Rough figures, taken from calculations and perturbed at random.

We consider a defect pair of Nb incorporated on the Sn sublattice and Zn incorporated on the Sn sublattice in rutile SnO2, for which the approximate r2SCAN lowest energy found relative to the nearest pair (charge -1, 4.76 Å apart) is 1.01 eV.
The table lists the approximate r2SCAN lowest energy found relative to the nearest pair (charge -2, 3.56 Å apart) for Al on C's site next to B on C's site in C (Fd-3m) as -2.53 eV.
For a system consisting of a defect pair of N incorporated on the O sublattice and Y incorporated on the Al sublattice in α-Al2O3 (No. 167), the approximate r2SCAN lowest energy found relative to the nearest pair (charge -1, 3.86 Å apart) is -0.21 eV.
We consider a defect pair of Mg incorporated on the Zr sublattice and Ti incorporated on the Zr sublattice in baddeleyite (ZrO2), for which the approximate r2SCAN lowest energy found relative to the nearest pair (charge -2, 4.56 Å apart) is about 0.3 eV.
In the case of a defect pair of Nb incorporated on the W sublattice and a Se-site vacancy in 2H-WSe2 (No. 194), the lowest energy found relative to the nearest pair (charge -1, 4.81 Å apart) from approximate r2SCAN is about 0.21 eV.
[approximate r2SCAN] The lowest energy found relative to the nearest pair (charge +1, 3.74 Å apart) for a defect pair of P incorporated on the N sublattice and Si incorporated on the Ga sublattice in wurtzite GaN is about -0.03 eV.
In this work, the lowest energy found relative to the nearest pair (charge +1, 4.37 Å apart) for a defect pair of Ti incorporated on the Al sublattice and Y incorporated on the Al sublattice in wurtzite AlN at the approximate r2SCAN level is about 0.15 eV.
The table lists the approximate r2SCAN lowest energy found relative to the nearest pair (charge +2, 5.31 Å apart) for Ge on Y's site next to Hf on Y's site in cubic Y2O3 (Ia-3) as 0.16 eV.
The value we adopt for the approximate r2SCAN lowest energy found relative to the nearest pair (charge 0, 3.85 Å apart) of a defect pair of a substitutional Al impurity and a substitutional Bi impurity in c-Si is 0.3 eV.
With exchange and correlation described by approximate r2SCAN, the lowest energy found relative to the nearest pair (charge 0, 3.99 Å apart) for a defect pair of N incorporated on the O sublattice and P incorporated on the Si sublattice in HfSiO4 (No. 141) is 0.76 eV.
Approximate r2SCAN puts the lowest energy found relative to the nearest pair (charge +2, 3.73 Å apart) for a defect pair of Ge incorporated on the Ga sublattice and O incorporated on the N sublattice in wurtzite GaN (No. 186) at -0.51 eV.
The approximate r2SCAN number for the lowest energy found relative to the nearest pair (charge +1, 3.65 Å apart) of a defect pair of Al incorporated on the Ga sublattice and Cl incorporated on the O sublattice in monoclinic Ga2O3 is about -0.02 eV.
For the lowest energy found relative to the nearest pair (charge +1, 3.56 Å apart) of a defect pair of a substitutional P impurity and a substitutional Sn impurity in diamond (C), approximate r2SCAN yields about -2.7 eV.
For the lowest energy found relative to the nearest pair (charge 0, 4.52 Å apart) of a defect pair of Mg incorporated on the Ga sublattice and S incorporated on the P sublattice in zinc-blende GaP (No. 216), approximate r2SCAN yields 0.6 eV.
The lowest energy found relative to the nearest pair (charge -2, 3.08 Å apart) for a defect pair of C incorporated on the N sublattice and Zn incorporated on the Al sublattice in w-AlN, according to approximate r2SCAN, is -0.23 eV.
Within approximate r2SCAN, the lowest energy found relative to the nearest pair (charge +2, 4.52 Å apart) for a defect pair of a substitutional As impurity and a substitutional Sb impurity in diamond cubic Si comes to about -0.37 eV.
In the case of a defect pair of C incorporated on the B sublattice and Mg incorporated on the B sublattice in c-BN, the lowest energy found relative to the nearest pair (charge 0, 3.61 Å apart) from approximate r2SCAN is 0.05 eV.
System: Ga on Zr's site next to Hf on Zr's site in monoclinic ZrO2 (P21/c); functional: approximate r2SCAN; lowest energy found relative to the nearest pair (charge -1, 4.56 Å apart): about -0.08 eV.
